Output of a DFT surrogate (not calculations)

ML-r2SCAN predicts that C10H8N2O4S(001) surface (P-1) has an IP of 5.9 eV. ML-r2SCAN gives palmierite-type barium orthovanadate(0001) surface an IP of 4.6 eV.